Surrogate-model predictions

Crystal & Functional & Remark & Work of separation [J/m²] \\
\hline
cubic CuAu3(100)/cubic Fe(110) & ML-r2SCAN+rVV10 & - & 3.72 \\
Pt3Sn(111) bonded to wurtzite-structured ZnO(11−20) & ML-r2SCAN+rVV10 & this method failed a lab check: a work of adhesion's change between two substrates & 1.5 \\
cubic InP(110)/hexagonal CuI(11-20) & ML-r2SCAN+rVV10 & - & 0.41 \\
TiAl(101) on NbSi2(11−21) (C40 structure) & ML-r2SCAN+rVV10 & this method has passed no lab check, and failed one on pairs that react & 3.58 \\
Zr(0001) on K-ended KMgF3(001) (cubic perovskite structure) & ML-r2SCAN+rVV10 & this method failed a lab check: a work of adhesion's change between two substrates & 0.64 \\
hexagonal MoP(10-11)/orthorhombic ZrPtGe(001) & ML-r2SCAN+rVV10 & - & 3.18 \\
rhombohedral LaCuO3(01-12)/tetragonal CaZnF4(001) & ML-r2SCAN+rVV10 & this method failed a lab check: work of separation & 1.36 \\
tetragonal Ti2N(210)/trigonal Ta2C(01-11) & ML-r2SCAN+rVV10 & - & 5.1 \\
Ir(001) on IrSi(011) (MnP structure) & ML-r2SCAN+rVV10 & this method has passed no lab check, and failed one on pairs that react & 4.48 \\
trigonal La2O3(0001)/tetragonal LaOF(101) & ML-r2SCAN+rVV10 & - & 1.78 \\
cubic NbRh3(111)/cubic LuRh2(111) & ML-r2SCAN+rVV10 & - & 4.53 \\
orthorhombic TaNi3(100)/cubic TmMg(110) & ML-r2SCAN+rVV10 & - & 3.65 \\
tetragonal TaO2(110)/cubic ZrN(100) & ML-r2SCAN+rVV10 & - & 1.56 \\
cubic SrHg(100)/tetragonal WSi2(110) & ML-r2SCAN+rVV10 & - & 2.08 \\
cubic Cu(111)/tetragonal Sr2TiO4(110) & ML-r2SCAN+rVV10 & this method failed a lab check: work of separation & 0.97 \\
orthorhombic FeP2(101)/cubic GaSb(110) & ML-r2SCAN+rVV10 & - & 1.14 \\